Estimates for ideal, clean interfaces

1. BaPd(111) (Cmcm) with a MnPt(001) (P4/mmm) overlayer: ML-estimated r2SCAN+rVV10 work of separation 2.3 J/m²
2. Fm-3m LaS(100) on Fm-3m CoO(100): ML-estimated r2SCAN+rVV10 (remark: this method failed a lab check: work of separation) work of separation 0.9 J/m²
3. Pnma CoB(001) on Fm-3m KI(110): ML-estimated r2SCAN+rVV10 (remark: this method failed a lab check: work of separation) work of separation 0.7 J/m²
4. Nb6C5(021) (C2/m) with an YPt2(111) (Fd-3m) overlayer: ML-estimated r2SCAN+rVV10 work of separation 3.7 J/m²
5. Cu(100) (Fm-3m) with a LuMg(100) (Pm-3m) overlayer: ML-estimated r2SCAN+rVV10 work of separation 3 J/m²
6. SiO2(10-10) (P3_221) with a TbMg(110) (Pm-3m) overlayer: ML-estimated r2SCAN+rVV10 (remark: this method failed a lab check: work of separation) work of separation 3.4 J/m²
7. Ta2AlC(0001) (P6_3/mmc) with a Ta5N6(0001) (P6_3/mcm) overlayer: ML-estimated r2SCAN+rVV10 work of separation 2.9 J/m²
8. LaSeF(10-12) (P6_3/mmc) with a SrAgP(10-12) (P6_3/mmc) overlayer: ML-estimated r2SCAN+rVV10 work of separation 1.6 J/m²
9. AgMg(110) on top of Al2O3(11−20) (corundum type): ML-estimated r2SCAN+rVV10 (remark: this method failed a lab check: a work of adhesion's change between two substrates) work of separation 1.1 J/m²
10. Al(111) (Fm-3m) with an YB2(11-20) (P6/mmm) overlayer: ML-estimated r2SCAN+rVV10 work of separation 2.3 J/m²
11. K3P(10-10) (P6_3/mmc) with a Ba5Nb4O15(0001) (P-3m1) overlayer: ML-estimated r2SCAN+rVV10 work of separation 1 J/m²
12. W(110) (Im-3m) with a MoP(0001) (P-6m2) overlayer: ML-estimated r2SCAN+rVV10 work of separation 5.9 J/m²
13. Zr3Te(101) (I-4) with a PdCoO2(01-12) (R-3m) overlayer: ML-estimated r2SCAN+rVV10 work of separation 3.7 J/m²
14. In(001) (I4/mmm) with a V(110) (Im-3m) overlayer: ML-estimated r2SCAN+rVV10 work of separation 2.7 J/m²
15. P42/mnm MoO2(100) on Cmcm TiSi2(010): ML-estimated r2SCAN+rVV10 work of separation 2.2 J/m²
16. Fd-3m ZrW2(100) on P42/ncm AuBr(001): ML-estimated r2SCAN+rVV10 (remark: this method failed a lab check: work of separation) work of separation 1.9 J/m²
17. Nb(110) on top of B-terminated aluminium diboride-structured NbB2(0001): ML-estimated r2SCAN+rVV10 (remark: this method has passed no lab check, and failed one on pairs that react) work of separation 6.2 J/m²
18. Ni3Si(111) (Pm-3m) with a ScAl3(111) (Pm-3m) overlayer: ML-estimated r2SCAN+rVV10 work of separation 3.5 J/m²
19. Ag2BaSnSe4(010) (I222) with an IrF3(0001) (R-3c) overlayer: ML-estimated r2SCAN+rVV10 work of separation 1 J/m²
20. MgS(100) (Fm-3m) with a Si(100) (Fd-3m) overlayer: ML-estimated r2SCAN+rVV10 work of separation 0.4 J/m²
21. I4/mcm Hf2Ge(112) on Pm-3m LuMg(110): ML-estimated r2SCAN+rVV10 work of separation 2.8 J/m²
22. P63/mmc Tc(0001) on I-42m V3S(110): ML-estimated r2SCAN+rVV10 work of separation 4.2 J/m²
23. AgCuS(001) (Cmcm) with a Cu2MgSiSe4(010) (Pmn2_1) overlayer: ML-estimated r2SCAN+rVV10 work of separation 0.8 J/m²
24. CoAl(100) (Pm-3m) with a PtTe2(0001) (P-3m1) overlayer: ML-estimated r2SCAN+rVV10 work of separation 2.6 J/m²